Estimated by a model fitted to DFT

compound	symmetry	case	method	remark	result
β-Ga2O3	-	O vacancy adjacent to substitutional Y on the Ga site	estimated HSE06	shallow levels aren't counted	transition level for +2/0 relative to the VBM 2.87 eV
BeO	P63mc	Fe interstitial carrying total charge +1, wurtzite	ML-HSE06	-	migration barrier 0.96 eV
h-BN	P63/mmc	1NN complex of the Be_i defect with Mn at an interstitial site	ML-estimated HSE06	shallow levels aren't counted	ε(+2/+1) − E_V 1.93 eV
ZnS	F-43m	interstitial Co in the 0 charge state, zinc-blende	ML-estimated r2SCAN	-	diffusion barrier 0.45 eV